Machine-learning estimates, not calculations

ML-estimated HSE06 predicts that a Zr substitutional on Hf next to Cr at an interstitial site in m-HfO2 has a binding energy (positive if they attract) (Zr_Hf(0) + Cr_i(+2) → Zr_Hf–Cr_i(+2)) of 0.06 eV. estimated HSE06 predicts that a Li substitutional on Ga next to an Y substitutional on Ga in β-Ga2O3 has a binding energy (positive if they attract) (Li_Ga(-1) + Y_Ga(0) → Li_Ga–Y_Ga(-1)) of 0.33 eV. ML-estimated HSE06 gives a substitutional Te dopant next to vanadium at an interstitial site in C (Fd-3m, cubic) (remark: shallow levels aren't counted) a transition level above valence band (+2/+1) of 1.65 eV. ML-HSE06 predicts that a La substitutional on Al next to C at an interstitial site in w-AlN (remark: shallow levels aren't counted) has a transition level above valence band (+2/+1) of 1.76 eV.